# Machine-learning estimates for real and hypothetical materials

ML-DD-r2SCANH with spin-orbit coupling run on ordered Mg₀.₂₅Zn₀.₇₅Se (Pmn2₁) finished: DD-r2SCANH minimum direct gap minus fundamental gap = 0.000 eV
ML-DD-r2SCANH with spin-orbit coupling run on monazite-type yttrium phosphate finished: DD-r2SCANH minimum direct gap minus fundamental gap = 0.046 eV
ML-DD-r2SCANH with spin-orbit coupling run on LiNAu₂Ti₂O₆ (P-1) finished: DD-r2SCANH minimum direct gap minus fundamental gap = 0.091 eV
ML-DD-r2SCANH with spin-orbit coupling run on SnMg₄O₅ (C2/m) finished: DD-r2SCANH minimum direct gap minus fundamental gap = 0.499 eV
ML-DD-r2SCANH with spin-orbit coupling run on LaInWO6 (P-31c) finished: DD-r2SCANH minimum direct gap minus fundamental gap = 0.075 eV
ML-DD-r2SCANH with spin-orbit coupling run on ThLiRbO₃ (Cmcm) finished: DD-r2SCANH minimum direct gap minus fundamental gap = 0.085 eV
ML-DD-r2SCANH with spin-orbit coupling run on NbMg₂N₃ (P3m1) finished: DD-r2SCANH minimum direct gap minus fundamental gap = 0.374 eV
ML-DD-r2SCANH with spin-orbit coupling run on W₁₄O₄₃ (P-1) finished: DD-r2SCANH minimum direct gap minus fundamental gap = 0.063 eV
ML-DD-r2SCANH with spin-orbit coupling run on MoK₂S₂ (Immm) finished: DD-r2SCANH minimum direct gap minus fundamental gap = 0.134 eV
ML-DD-r2SCANH with spin-orbit coupling run on Sc₂Mg₂O₅ (P6₃/m) finished: DD-r2SCANH minimum direct gap minus fundamental gap = 0.039 eV
ML-DD-r2SCANH with spin-orbit coupling run on Ga4Te2Se3S (I41md) finished: DD-r2SCANH minimum direct gap minus fundamental gap = 0.039 eV
ML-DD-r2SCANH with spin-orbit coupling run on TlCuGeCdS₄ (I-4) finished: DD-r2SCANH minimum direct gap minus fundamental gap = 0.043 eV
ML-DD-r2SCANH with spin-orbit coupling run on potassium chlorate (Pnma) finished: DD-r2SCANH minimum direct gap minus fundamental gap = 0.032 eV
ML-DD-r2SCANH with spin-orbit coupling run on ordered Sn₀.₅Si₂.₅Bi₂O₉ (Pm) finished: DD-r2SCANH minimum direct gap minus fundamental gap = 0.097 eV
ML-DD-r2SCANH with spin-orbit coupling run on Nb₂Mg₃CaN₆ (C2/m) finished: DD-r2SCANH minimum direct gap minus fundamental gap = 0.392 eV
ML-DD-r2SCANH with spin-orbit coupling run on Mg6Ta2NbAl3O18 (P21/c) finished: DD-r2SCANH minimum direct gap minus fundamental gap = 0.029 eV
ML-DD-r2SCANH with spin-orbit coupling run on TaMg₂N₃ (Fddd) finished: DD-r2SCANH minimum direct gap minus fundamental gap = 0.006 eV
ML-DD-r2SCANH with spin-orbit coupling run on cadmium metatantalate (P321) finished: DD-r2SCANH minimum direct gap minus fundamental gap = 0.027 eV
ML-DD-r2SCANH with spin-orbit coupling run on Mg₂SrO₃ (Immm) finished: DD-r2SCANH minimum direct gap minus fundamental gap = 0.140 eV
ML-DD-r2SCANH run on Al₂CaC₂ (P-3m1) finished: DD-r2SCANH minimum direct gap minus fundamental gap = 1.097 eV
ML-DD-r2SCANH with spin-orbit coupling run on PtSi₃Sb₂ (P1) finished: DD-r2SCANH minimum direct gap minus fundamental gap = 0.389 eV
ML-DD-r2SCANH with spin-orbit coupling run on ordered AlGe₀.₅Si₀.₅SbO₆ (Cmm2) finished: DD-r2SCANH minimum direct gap minus fundamental gap = 0.000 eV
ML-DD-r2SCANH with spin-orbit coupling run on OsRuP₈ (P-31c) finished: DD-r2SCANH minimum direct gap minus fundamental gap = 0.226 eV
ML-DD-r2SCANH with spin-orbit coupling run on indium arsenate (P4₂/mnm) finished: DD-r2SCANH minimum direct gap minus fundamental gap = 0.000 eV